{"formula": "LaAlN2", "sg": "I4_122", "xc": "ML-r2SCAN meta-GGA", "high-frequency dielectric constant": 6.71}
{"formula": "NaGa(MoO3)2", "sg": "Pnma", "xc": "ML-r2SCAN meta-GGA", "predicted bandgap energy [eV]": 0.15}
{"formula": "Cs3Sb", "sg": "Fm-3m", "case": "antimony vacancy defect", "xc": "ML-DD-RSH-CAM", "remark": "further charges may be stable", "(+1/0) thermodynamic transition level above the valence band edge [eV]": 1.68}
{"formula": "SiO2(10-10) (P3_221) on BaZnF4(010) (Cmc2_1), fit 2", "xc": "ML-r2SCAN+rVV10 with HSE06 band edges", "E_v(film) - E_v(substrate) [eV]": 0.60}